Rough figures, taken from calculations and perturbed at random

With approximate HSE06, we obtain for the V_Y-H_i pair in cubic Y2O3 in Ia-3 (remark: the host may rearrange around v_Y–H_i(+2); the host may rearrange around v_Y(+2); a lower state of v_Y(+2) may be missing) a binding energy with the Fermi level at the host's own trapped hole's level of 0.67 eV.

With approximate HSE06, we obtain for a complex of gallium substituting for aluminum and an oxygen vacancy in α-Al2O3 a pair binding energy at total charge -1 of 2.07 eV.

Calculations on the Sr_Hf-V_O complex in monoclinic HfO2 with approximate HSE06 (remark: the host may rearrange around Sr_Hf–v_O(+2); a lower state of Sr_Hf–v_O(+2) may be missing; the host may rearrange around Sr_Hf(0)) yield a defect-pair binding energy for Sr_Hf(0) + v_O(+2) → Sr_Hf–v_O(+2) of 0.62 eV.

Calculations on the first-neighbour pair formed by a single Li interstitial and a vacancy left by a missing Ge atom in diamond-cubic Ge with approximate HSE06 (remark: the atom fills the vacancy) yield a binding energy (positive if they attract) (between neutral defects) of 1.44 eV.

With approximate HSE06, we obtain for hafnium on the aluminum site beside beryllium in place of one aluminum atom in wurtzite AlN a binding energy associated with Be_Al(0) + Hf_Al(+1) → Be_Al–Hf_Al(+1) of 0.14 eV.

With approximate HSE06, we obtain for an O vacancy beside Al in place of one Si atom in zircon, ZrSiO4 a pair binding energy (Al_Si(-1) + v_O(-1) → Al_Si–v_O(-2)) of -0.07 eV.

With approximate HSE06, we obtain for an extra, interstitial H atom beside Mo in place of one W atom in 2H-WS2 in P63/mmc a pair binding energy (Mo_W(0) + H_i(-1) → Mo_W–H_i(-1)) of 0.11 eV.

Calculations on a nearest-neighbor pair of a H interstitial and Zr at a La site in A-La2O3 with approximate HSE06 yield a binding energy (positive if they attract) (Zr_La(+1) + H_i(-1) → Zr_La–H_i(0)) of 0.57 eV.